Estimates, from a fitted model

For each compound: ML-estimated band-gap energy [electron volts]; ML-estimated average volume per atom [Å³]; ML-estimated bulk modulus K [gigapascals]; ML-estimated heat of formation [eV/atom]
K1.93Si1.03Hg0.98Se3.2O0.8: 2.46, 26.4, 23.8, -1.14
Ca<sub>2</sub>MgP<sub>2</sub>: 2.07, 23.7, 53, -1.21
InLa<sub>4</sub>SbTe<sub>9</sub>: 0.62, 32.6, 42.7, -1.30
HgSnSrSe<sub>4</sub>: 2.06, 29.0, 32.4, -0.90
SnGaKO<sub>4</sub>: 4.03, 15.84, 66, -2.08
Sn<sub>0.02</sub>SeN<sub>0.98</sub>: 2.37, 20.4, 12.7, 0.57
tetragonal Gd<sub>2</sub>Ti<sub>2</sub>S<sub>2</sub>O<sub>4.95</sub>N<sub>0.05</sub> (I4/mmm): 1.87, 15.01, 124, -3.15
NdOSbN<sub>2</sub>: 2.21, 15.11, 110, -1.25
MnCa<sub>2</sub>Ge<sub>2</sub>O<sub>7</sub>: 3.70, 13.75, 92, -2.54
Ti<sub>0.95</sub>Zr<sub>0.05</sub>O<sub>2</sub>: 3.19, 10.76, 197, -3.28
Sn<sub>0.84</sub>Al<sub>0.16</sub>O<sub>2</sub>: 4.12, 11.33, 217, -2.13
LiNaO: 4.94, 11.00, 62, -1.74
In<sub>0.89</sub>Ni<sub>0.11</sub>TaO<sub>4</sub>: 4.50, 11.86, 204, -2.63
AgZnInTe3: 1.30, 31.1, 39.6, -0.39
V<sub>1.84</sub>Ga<sub>0.16</sub>O<sub>5</sub>: 2.00, 13.06, 68, -2.31